Zr2Sc2AlPC2 in P-6m2 | ML-r²SCAN | imaginary dielectric function ε_2 (interband only) at 3 eV: 11.4
CoCrSc in No. 74 | ML-r²SCAN | imaginary dielectric function ε_2 (interband only) at 3 eV: 16.6
Os₃Mg₂Sr₅ in No. 199 | ML-r²SCAN | imaginary dielectric function ε_2 (interband only) at 3 eV: 10.0
In₂PtY₈ in No. 12 | ML-r²SCAN | imaginary dielectric function ε_2 (interband only) at 3 eV: 9.7